Estimated by a model fitted to DFT

When the (Cᵢ–V_Ga) defect complex in wurtzite GaN is calculated with surrogate HSE06 hybrid DFT, the Eb for V_Ga⁻¹ + Cᵢ⁺¹ → (V_Ga–Cᵢ)⁰ (isolated defects minus complex) is 5.1 eV. When the (Ga_O–B_Si) defect complex in α-quartz SiO₂ (space group #154) is calculated with estimated HSE06 hybrid DFT, the Eb for neutral defects (isolated defects minus complex) is 4.72 eV. We ran ML-HSE06 hybrid DFT on the (Zn_Si–B_Si) defect complex in 4H-SiC (space group #186) and found that its Eb for EF at the CBM (isolated defects minus complex) is -0.86 eV. When La on Hf's site next to Na on Hf's site in HfO2 (space group Pca21) is calculated with ML-estimated HSE06 hybrid DFT, the Eb for EF at midgap (isolated defects minus complex) is -0.3 eV. When interstitial H next to interstitial Na in diamond cubic Si (space group Fd-3m) is calculated with ML-HSE06 hybrid DFT (remark: shallow levels aren't counted), the (+2/0) level's depth below the conduction band minimum is 1 eV. We ran ML-HSE06 hybrid DFT on Sc on Zr's site next to interstitial N in monoclinic ZrO2 (space group P21/c) (remark: shallow levels aren't counted) and found that its (0/-2) level relative to the valence band maximum is 2.85 eV.